Estimates, from a fitted model

For each compound: ML-estimated characteristic Debye temperature [K]; ML-estimated volume per atom [Å³]; ML-estimated bulk modulus [GPa]
Mo4Al20S 490 15.8 120
cubic CaOs4O12 (Im-3, No. 204) 410 11.9 190
SrP6Rh10 350 14.3 200
YSi2Rh3 470 15.5 180
Sc0.98Y0.02Al2 540 18.1 100
CaO13 270 14.9 14
SrGa0.75Al0.25Ge 270 25 51
Nd0.8La0.2RhSn3 230 23 90
La0.5Er0.5O 330 16.5 120
CuSi 430 14.0 120
Ca2NiGe3 320 21 60
Li3Hf4Si8Rh5 370 14.9 160
Sn0.9824Se0.6S0.4 200 26 36
SmY2B2C 390 17.7 100
PrSi12Ru4 540 14.9 170
TmMn6Si6 630 12.9 160
LaSb3Ir 240 25 100
orthorhombic Nd0.8Dy1.2S3 (Pnma, No. 62) 290 23 80
La0.96Ce0.04Ni0.84Bi2.04 190 26 72
PdGe4 310 17.9 100
TiPd2As12 310 19.2 100
Li16.97Mg0.03Ag3Si6 460 15.6 41
IPd2In 150 21 56
InO13 240 15.2 14